CuNi2(AsO4)2 [P21/c], (11-1) surface; ML-r2SCAN+U+rVV10; ionization potential (IP) 7.3 eV
SnCdZnO₄ [Cc, monoclinic], (010)-oriented surface; ML-DFT-r2SCAN; ionization potential (IP) 6.2 eV
HfTi2In6Se15 [P1], (210) surface; ML-r2SCAN+rVV10; ionization potential (IP) 5.9 eV
CsSr3CaV7O22 [Pbam], (100) surface; ML-DFT-r2SCAN; ionization potential (IP) 6.8 eV